Predictions of a model fitted to DFT for possibly hypothetical materials (not calculations).

| Formula | Method | Remark | Predicted E_g including tail states [eV] |
|---|---|---|---|
| a-Y12Mg10.4Si9.6Sc8O59.8 | ML-HSE06 | a learned potential made the glass | 5.35 |
| a-Ta25.1Y9.3O44N21.7 | ML-HSE06 | a learned potential made the glass | 3.45 |